* NH4LiSeO4 (space group Pna21): ML-r²SCAN hole Frohlich coupling 11